# Learned estimates of DFT results for known or invented materials (not first-principles results)

Fm-3m Cu(100) deposited on Fm-3m K$_{2}$O(111) by ML-r2SCAN+rVV10 with HSE06 band edges (remark: this method failed a lab check) => n-type SBH 2.52 eV
Cmcm ZrSi(001) deposited on I-43d Sc$_{4}$C$_{3}$(110), lattice match 2 by ML-r2SCAN+rVV10 with HSE06 band edges (remark: this method failed a lab check) => n-type SBH 0.61 eV
Fm-3m YH2(110) on C2/c GdNbO4(010) by ML-r2SCAN+rVV10 with HSE06 band edges (remark: this method failed a lab check; 4f levels left out) => n-type SBH 0.39 eV
I4/mmm In(101) deposited on P-3m1 MgI$_{2}$(01-11), lattice match 4 by ML-r2SCAN+rVV10 with HSE06 band edges (remark: this method failed a lab check) => n-type SBH 1.77 eV
Fm-3m ErAs(100) on P21/c Sb2S3(010) by ML-r2SCAN+rVV10 with HSE06 band edges (remark: this method failed a lab check; 4f levels left out) => n-type SBH 0.46 eV
P4/mmm MnIr(110) deposited on P2$_{1}$/m TiS$_{3}$(001) by ML-r2SCAN+rVV10 with HSE06 band edges (remark: this method failed a lab check) => n-type SBH 0.14 eV
I4/mcm Ir$_{3}$Si(001) deposited on Fm-3m MgO(100) by ML-r2SCAN+rVV10 with HSE06 band edges (remark: this method failed a lab check) => n-type SBH 3.72 eV
P4/mbm Nb3B2(110) on Fd-3m Si(111) by ML-r2SCAN+rVV10 with HSE06 band edges (remark: this method failed a lab check) => n-type SBH 0.40 eV
P6$_{3}$/mcm Y$_{5}$Si$_{3}$(10-10) deposited on I-42m Cu$_{2}$ZnSiTe$_{4}$(001) by ML-r2SCAN+rVV10 with HSE06 band edges (remark: this method failed a lab check) => n-type SBH 0.53 eV
R-3m Pt$_{3}$Te$_{4}$(0001) deposited on Fm-3m LiI(100) by ML-r2SCAN+rVV10 with HSE06 band edges (remark: this method failed a lab check) => n-type SBH 3.48 eV
P-3m1 ZrTe$_{2}$(0001) deposited on R-3m NaRhO$_{2}$(0001) by ML-r2SCAN+rVV10 with HSE06 band edges (remark: this method failed a lab check) => n-type SBH 2.04 eV
P-6m2 NbN(10-11) on R-3m CaPd2Sb2(10-14) by ML-r2SCAN+rVV10 with HSE06 band edges (remark: this method failed a lab check) => n-type SBH 0.32 eV
I4/mmm Y$_{2}$BiO$_{2}$(103) deposited on C2/m Y$_{2}$Si$_{2}$O$_{7}$(010) by ML-r2SCAN+rVV10 with HSE06 band edges (remark: this method failed a lab check) => n-type SBH 2.42 eV
P2$_{1}$/m ZrTe$_{3}$(001) deposited on Pnma YF$_{3}$(010) by ML-r2SCAN+rVV10 with HSE06 band edges (remark: this method failed a lab check) => n-type SBH 4.50 eV
Im-3m Nb(100) on I-42d CuGaTe2(110) by ML-r2SCAN+rVV10 with HSE06 band edges (remark: this method failed a lab check) => n-type SBH 0.72 eV
Pm-3m ZrIr3(100) on P41212 SiO2(001) by ML-r2SCAN+rVV10 with HSE06 band edges (remark: this method failed a lab check) => n-type SBH 3.23 eV
P-6m2 MoP(10-10) deposited on Pnnm ScN$_{2}$(101) by ML-r2SCAN+rVV10 with HSE06 band edges (remark: this method failed a lab check) => n-type SBH 0.70 eV
I4$_{1}$/amd Mo$_{2}$N(001) deposited on Pbam Pb$_{3}$O$_{4}$(100) by ML-r2SCAN+rVV10 with HSE06 band edges (remark: this method failed a lab check) => n-type SBH 0.17 eV
Pm-3m ZrRu(100) on P63/mmc MoTe2(0001) by ML-r2SCAN+rVV10 with HSE06 band edges (remark: this method failed a lab check) => n-type SBH 0.44 eV
P63/mmc Re(0001) on Fm-3m SrS(100) by ML-r2SCAN+rVV10 with HSE06 band edges (remark: this method failed a lab check) => n-type SBH 0.50 eV
Cmcm HfSi$_{2}$(001) deposited on F-43m GaAs(110) by ML-r2SCAN+rVV10 with HSE06 band edges (remark: this method failed a lab check) => n-type SBH 0.59 eV
Cmcm ScGe2(010) on I-42d SiO2(100) by ML-r2SCAN+rVV10 with HSE06 band edges (remark: this method failed a lab check) => n-type SBH 2.73 eV
Fm-3m NbN(100) on Fd-3m Si(100) by ML-r2SCAN+rVV10 with HSE06 band edges (remark: this method failed a lab check) => n-type SBH 0.83 eV
Pm-3m TmTl(100) on I41/amd TiO2(101) by ML-r2SCAN+rVV10 with HSE06 band edges (remark: this method failed a lab check; 4f levels left out) => n-type SBH 0.02 eV